Surrogate-model predictions

## Pm-3m AuZn(110) on P63mc BeO(11-20)
surrogate r²SCAN+rVV10 results
remark: this method failed a lab check: work of separation
interfacial work of separation: 0.55 J/m^2

## cubic nickel monoaluminide (110) on hexagonal tantalum disilicide (10-10)
surrogate r²SCAN+rVV10 results
interfacial work of separation: 2.98 J/m^2

## cubic YRh2(110) on cubic LaRh2(110)
surrogate r²SCAN+rVV10 results
interfacial work of separation: 4.27 J/m^2

## cubic TbHg(111) on orthorhombic Ti6Ge5(110)
surrogate r²SCAN+rVV10 results
interfacial work of separation: 2.82 J/m^2

## Rh(111) on Ta-ended Ta2B(001) (CuAl2 structure)
surrogate r²SCAN+rVV10 results
remark: this method has passed no lab check, and failed one on pairs that react
interfacial work of separation: 6.09 J/m^2

## Pm-3m NiAl(110) on P-3m1 La2O3(01-11)
surrogate r²SCAN+rVV10 results
remark: this method failed a lab check: work of separation
interfacial work of separation: 1 J/m^2

## cubic TmTl(100) on cubic LaPb3(100)
surrogate r²SCAN+rVV10 results
interfacial work of separation: 2.02 J/m^2

## monoclinic ScAl3N4(010) [wurtzite (11-20)] on orthorhombic bismuth niobate (010)
surrogate r²SCAN+rVV10 results
interfacial work of separation: 1.6 J/m^2

## potassium(110) on yttrium tantalate (−111)
surrogate r²SCAN+rVV10 results
remark: this method failed a lab check: a work of adhesion's change between two substrates
interfacial work of separation: 0.61 J/m^2

## Zr(0001) on NbSi2(11−21) (C40 structure)
surrogate r²SCAN+rVV10 results
remark: this method has passed no lab check, and failed one on pairs that react
interfacial work of separation: 4.22 J/m^2

## Zn(0001) on TiB(210) (FeB structure)
surrogate r²SCAN+rVV10 results
remark: this method has passed no lab check, and failed one on pairs that react
interfacial work of separation: 2.64 J/m^2

## ruthenium aluminide (110) on titanium carbide (110)
surrogate r²SCAN+rVV10 results
remark: this method has passed no lab check, and failed one on pairs that react
interfacial work of separation: 4.61 J/m^2

## hexagonal LaGa2(0001) on hexagonal carbon(0001)
surrogate r²SCAN+rVV10 results
interfacial work of separation: 1.4 J/m^2

## cubic niobium carbide (100) on cubic silver(111)
surrogate r²SCAN+rVV10 results
interfacial work of separation: 1.69 J/m^2

## cubic iron(110) on cubic zinc chromite (100)
surrogate r²SCAN+rVV10 results
remark: this method failed a lab check: work of separation
interfacial work of separation: 2.52 J/m^2

## platinum(111) on Mo-terminated dimolybdenum boride (001)
surrogate r²SCAN+rVV10 results
remark: this method has passed no lab check, and failed one on pairs that react
interfacial work of separation: 5.8 J/m^2

## hexagonal tantalum disilicide (0001) on tetragonal copper cadmium tin sulfide (001)
surrogate r²SCAN+rVV10 results
remark: this method failed a lab check: work of separation
interfacial work of separation: 1.69 J/m^2

## hexagonal MgMoN2(0001) on rhombohedral sodium bismuthate (0001)
surrogate r²SCAN+rVV10 results
interfacial work of separation: 3.98 J/m^2

## hexagonal PtSn(10-10) on cubic copper niobium selenide (110)
surrogate r²SCAN+rVV10 results
remark: this method failed a lab check: work of separation
interfacial work of separation: 0.96 J/m^2

## rhombohedral bismuth(0001) on orthorhombic dinickel germanide (101)
surrogate r²SCAN+rVV10 results
interfacial work of separation: 1.14 J/m^2

## P6/mmm ZrB2(10-11) on I4/mcm Zr2Ni(211)
surrogate r²SCAN+rVV10 results
interfacial work of separation: 3.94 J/m^2

## C2 Ni5Ge3(100) on Fd-3m YPt2(111)
surrogate r²SCAN+rVV10 results
interfacial work of separation: 3.43 J/m^2

## cubic niobium monoxide (110) on hexagonal Ti2InN(0001)
surrogate r²SCAN+rVV10 results
interfacial work of separation: 2.39 J/m^2

## hexagonal cadmium(0001) on cubic LaRh2(110)
surrogate r²SCAN+rVV10 results
interfacial work of separation: 2.31 J/m^2